Wherever a method is named below, the value is a machine-learned estimate of what it would give, not a calculation or measurement. Some random noise has been added.

[estimated r2SCAN+rVV10] The interfacial work of separation (both surfaces relaxed, impurity retained by the one that binds it more strongly) for B-ended ScB2(11-21) (aluminium diboride structure) coated with Cr(110), with F at 0.21 monolayer coverage at the boundary (remark: this method has passed no lab check, and failed one on pairs that react) is about 3.39 J/m2.
The estimated r2SCAN+rVV10 prediction for the work of separation after relaxation of Cr(110) in contact with YSi(111) (CrB structure) across an interface containing B at a coverage of 0.31 ML (remark: this method has passed no lab check, and failed one on pairs that react) is 3.19 J/m2.
For the separation energy per unit area (after relaxation, impurity kept on the side that minimizes the energy) for an interface holding O at a coverage of 2/3 ML between Cr(110) and Y2O3(110) (bixbyite structure) (remark: not checked against measurements), the estimated r2SCAN value is 0.76 J/m2.
The value we adopt for the estimated r2SCAN interfacial work of separation (both surfaces relaxed, impurity retained by the one that binds it more strongly) of the Sn(100)/B-type pentoxide-type Nb2O5(111) junction incorporating a sheet density of 9.9e14 Cr atoms per cm² (remark: not checked against measurements) is about 1.1 J/m2.
Result for Al(111) on HfC(110) (rock salt structure) with an amount of F equivalent to 0.46 ML between them (remark: this method has passed no lab check, and failed one on pairs that react), estimated r2SCAN+rVV10 level, work of separation (relaxed separated slabs minus the joined interface, per unit area, with the impurity on its preferred side): 2.8 J/m2.
The estimated r2SCAN+rVV10 relaxed work of separation (impurity left on the energetically preferred surface) for the Fe(110)/Zr-ended aluminium diboride-type ZrB2(0001) junction incorporating Cl at an areal density of 11.5 nm^-2 (remark: this method has passed no lab check, and failed one on pairs that react) is 0.7 J/m2.
Using estimated r2SCAN, we find that the work of adhesion (energy per area to part the interface into relaxed surfaces, leaving the impurity where the energy is lower) for a layer of Ce(001) on a substrate of anti-CdI2-type Ta2C(01-12) with 5.3 atoms of S per square nanometre sandwiched between them (remark: not checked against measurements) is about 2.3 J/m2.
